According to ML-HSE, triclinic Rb2SrAs2O7 [#1] has a predicted band gap of 5.60 eV.